Machine-learning estimates, not calculations

Q: What does estimated HSE give for the N self-interstitial complexed with Be in an interstitial position (N_{i}–Be_{i}) in AlN?
A: The E_bind for Be_{i}^× + N_{i}′′′ -> (Be_{i}–N_{i})′′′ (positive = bound) is 1.39 eV.

Q: What does surrogate HSE give for W on Hf's site next to a vacancy of O in HfO2 (Pca21)?
A: The E_bind for W_{Hf}′′′ + V_{O}′ -> (W_{Hf}–V_{O})′′′′ (positive = bound) is 1.78 eV.

Task: estimate the surrogate HSE result for N in an interstitial position complexed with a vacancy (N_{i}–V_{C}) in C (Fd-3m, No. 227).
Answer: E_bind for EF at the CBM (positive = bound) 4.31 eV

Task: estimate the estimated HSE result for Sb on Mo's site next to a vacancy of S in 2H-MoS2 (P63/mmc).
Answer: E_bind for Sb_{Mo}′ + V_{S}^× -> (Sb_{Mo}–V_{S})′ (positive = bound) 0.39 eV

Q: What does ML-HSE give for F in an interstitial position complexed with a Lu substitutional on In (F_{i}–Lu_{In}) in bixbyite In2O3?
A: The E_bind for Lu_{In}^× + F_{i}′ -> (Lu_{In}–F_{i})′ (positive = bound) is 0.43 eV.

Task: estimate the ML-estimated HSE result for a Be substitutional on Ga complexed with a B substitutional on In (Be_{Ga}–B_{In}) in CuAu-I ordered In0.5Ga0.5As (P-4m2, No. 115) (ordered mixed crystal).
Answer: E_bind for B_{In}^× + Be_{Ga}′ -> (B_{In}–Be_{Ga})′ (positive = bound) -0.11 eV

Q: What does ML-HSE give for Al on Sc's site next to Cl on O's site in cubic Sc2O3 (Ia-3)?
A: The E_bind for neutral pair from neutral constituents (positive = bound) is 1.05 eV.

Q: What does estimated HSE give for a missing Si atom complexed with a C substitutional on Ge (V_{Si}–C_{Ge}) in zinc-blende Si0.5Ge0.5 (F-43m, No. 216) (ordered mixed crystal)?
A: The E_bind for C_{Ge}^× + V_{Si}^• -> (C_{Ge}–V_{Si})^• (positive = bound) is 0.19 eV.

Task: estimate the surrogate HSE result for a missing N atom complexed with a Mg substitutional on B (V_{N}–Mg_{B}) in h-BN (P6_3/mmc, No. 194).
Answer: E_bind for Mg_{B}′ + V_{N}^• -> (Mg_{B}–V_{N})^× (positive = bound) 4.5 eV

Q: What does ML-predicted HSE give for N in an interstitial position complexed with a Mg substitutional on Y (N_{i}–Mg_{Y}) in bixbyite Y2O3?
A: The E_bind for Mg_{Y}′ + N_{i}′′′ -> (Mg_{Y}–N_{i})′′′′ (positive = bound) is -0.66 eV.

Q: What does ML-predicted HSE give for Na in an interstitial position complexed with a substitutional Ag impurity (Na_{i}–Ag_{Si}) in Si?
A: The E_bind for neutral pair from neutral constituents (positive = bound) is 1.14 eV.

Q: What does ML-predicted HSE give for Ge on Ga's site next to interstitial K in wurtzite GaN (P63mc)?
A: The E_bind for neutral pair from neutral constituents (positive = bound) is -0.34 eV.

Q: What does ML-HSE give for interstitial Cr next to interstitial Na in θ-Al2O3 (C2/m)?
A: The E_bind for EF at the VBM (positive = bound) is -1.17 eV.

Task: estimate the ML-predicted HSE result for C in an interstitial position complexed with a N substitutional on O (C_{i}–N_{O}) in alpha-quartz SiO2 (P3_221, No. 154).
Answer: E_bind for neutral pair from neutral constituents (positive = bound) 3.19 eV

Q: What does surrogate HSE give for H in an interstitial position complexed with an In substitutional on C (H_{i}–In_{C}) in 4H-SiC (P6_3mc, No. 186)?
A: The E_bind for In_{C}^• + H_{i}^• -> (In_{C}–H_{i})^•• (positive = bound) is 0.65 eV.

Task: estimate the ML-predicted HSE result for K in an interstitial position complexed with a Br substitutional on O (K_{i}–Br_{O}) in ordered Hf0.5Zr0.5O2 (Pc, No. 7) (ordered mixed crystal).
Answer: E_bind for neutral pair from neutral constituents (positive = bound) 0.89 eV

Task: estimate the ML-HSE result for a missing Si atom complexed with a Lu substitutional on Si (V_{Si}–Lu_{Si}) in HfSiO4 (I4_1/amd, No. 141).
Answer: E_bind for Lu_{Si}′ + V_{Si}′ -> (Lu_{Si}–V_{Si})′′ (positive = bound) 0.63 eV

Task: estimate the surrogate HSE result for Na on Ge's site next to Sn on Ge's site in diamond-cubic Ge (Fd-3m).
Answer: E_bind for EF at the VBM (positive = bound) 0.37 eV

Task: estimate the estimated HSE result for Li in an interstitial position complexed with K in an interstitial position (Li_{i}–K_{i}) in tetragonal GeO2.
Answer: E_bind for EF at the VBM (positive = bound) -0.14 eV

Task: estimate the estimated HSE result for Na in an interstitial position complexed with a S substitutional on O (Na_{i}–S_{O}) in monoclinic Ga2O3.
Answer: E_bind for neutral pair from neutral constituents (positive = bound) 0.03 eV

Task: estimate the ML-estimated HSE result for a Mg substitutional on Si complexed with a Be substitutional on Si (Mg_{Si}–Be_{Si}) in β-Si3N4.
Answer: E_bind for Be_{Si}′′ + Mg_{Si}′′ -> (Be_{Si}–Mg_{Si})′′′′ (positive = bound) -2.15 eV

Task: estimate the ML-predicted HSE result for Cr in an interstitial position complexed with a Sn substitutional on Zn (Cr_{i}–Sn_{Zn}) in ZnO.
Answer: E_bind for neutral pair from neutral constituents (positive = bound) 0.65 eV

Q: What does surrogate HSE give for a Sc substitutional on B complexed with a F substitutional on As (Sc_{B}–F_{As}) in c-BAs?
A: The E_bind for F_{As}′ + Sc_{B}^× -> (F_{As}–Sc_{B})′ (positive = bound) is 2.06 eV.

Q: What does ML-HSE give for N in an interstitial position complexed with H in an interstitial position (N_{i}–H_{i}) in romarchite (SnO)?
A: The E_bind for neutral pair from neutral constituents (positive = bound) is 1.81 eV.

Task: estimate the ML-predicted HSE result for Na in an interstitial position complexed with a Be substitutional on Ga (Na_{i}–Be_{Ga}) in GaP.
Answer: E_bind for Be_{Ga}′ + Na_{i}^• -> (Be_{Ga}–Na_{i})^× (positive = bound) 0.49 eV

Q: What does surrogate HSE give for Mn in an interstitial position complexed with an Ag substitutional on W (Mn_{i}–Ag_{W}) in 2H-WS2?
A: The E_bind for EF at the CBM (positive = bound) is 1.93 eV.

Task: estimate the surrogate HSE result for a missing Ga atom complexed with a Ca substitutional on Ga (V_{Ga}–Ca_{Ga}) in GaAs.
Answer: E_bind for Ca_{Ga}′ + V_{Ga}′ -> (Ca_{Ga}–V_{Ga})′′ (positive = bound) 0.31 eV

Q: What does estimated HSE give for the O self-interstitial complexed with an I substitutional on O (O_{i}–I_{O}) in monoclinic ZrO2 (P2_1/c, No. 14)?
A: The E_bind for I_{O}^• + O_{i}^× -> (I_{O}–O_{i})^• (positive = bound) is 0.58 eV.

Task: estimate the estimated HSE result for S on F's site next to interstitial Cu in CaF2 (Fm-3m).
Answer: E_bind for S_{F}^•• + Cu_{i}^•• -> (S_{F}–Cu_{i})^•••• (positive = bound) -0.71 eV

Q: What does estimated HSE give for a Fe substitutional on Zn complexed with an As substitutional on In (Fe_{Zn}–As_{In}) in InGaZnO4 (P2/m, No. 10) (ordered mixed crystal)?
A: The E_bind for neutral pair from neutral constituents (positive = bound) is 0.12 eV.

Task: estimate the estimated HSE result for an Y substitutional on Al complexed with a Si substitutional on Al (Y_{Al}–Si_{Al}) in rhombohedral LaAlO3.
Answer: E_bind for EF at the CBM (positive = bound) 0.14 eV

Task: estimate the ML-HSE result for Y on Mg's site next to a vacancy of Mg in MgO (Fm-3m).
Answer: E_bind for Y_{Mg}^• + V_{Mg}′ -> (Y_{Mg}–V_{Mg})^× (positive = bound) 0.81 eV